Within ML-HSE06, Ge$_{22}$Sb$_4$S$_{74}$ glass (remark: a learned potential made the glass) is found to have a predicted gap without tail states of 3.03 eV.

amorphous As56Sr34Al10 oxynitride with 14% N was studied in ML-HSE06 (remark: a learned potential made the glass), where its predicted gap with tail states equals 3.99 eV.

amorphous Sb26Ge25Se49 was studied in ML-HSE06 (remark: a learned potential made the glass), where its predicted gap without tail states equals 1.65 eV.

Within ML-r2SCAN, 77.3SiO$_2$-12.9La$_2$O$_3$-9.8Al$_2$O$_3$ glass (mol%) (remark: a learned potential made the glass) is found to have a predicted gap with tail states of 4.42 eV.

Within ML-HSE06, As$_{24}$Ge$_{31}$Ta$_{13}$Ga$_{32}$ glass (remark: a learned potential made the glass) is found to have a predicted gap without tail states of 1.98 eV.

45.9SrO-44.8SiO$_2$-9.3Al$_2$O$_3$ glass (mol%) was studied in ML-HSE06 (remark: a learned potential made the glass), where its predicted gap with tail states equals 5.29 eV.

Within ML-r2SCAN, Si$_{0.48}$Al$_{0.31}$Ta$_{0.21}$O$_{0.995}$N$_{0.636}$ glass (remark: a learned potential made the glass) is found to have a predicted gap with tail states of 2.62 eV.

52.4MgO-42.9SiO$_2$-3.1Ta$_2$O$_5$-1.6La$_2$O$_3$ glass (mol%) was studied in ML-r2SCAN (remark: a learned potential made the glass), where its predicted gap with tail states equals 4.24 eV.

Within ML-HSE06, Ge$_{27}$Sb$_{21}$As$_{11}$Se$_{41}$ glass (remark: a learned potential made the glass) is found to have a predicted gap without tail states of 1.59 eV.

Within ML-HSE06, As$_{47}$Ga$_4$Se$_{41}$Te$_8$ glass (remark: a learned potential made the glass) is found to have a predicted gap without tail states of 1.89 eV.

Within ML-HSE06, 73SiO$_2$-27TiO$_2$ glass (mol%) (remark: a learned potential made the glass) is found to have a predicted gap with tail states of 4.92 eV.

Within ML-HSE06, Si$_{0.52}$Ta$_{0.32}$Y$_{0.16}$O$_{1.338}$N$_{0.495}$ glass (remark: a learned potential made the glass) is found to have a predicted gap with tail states of 3.73 eV.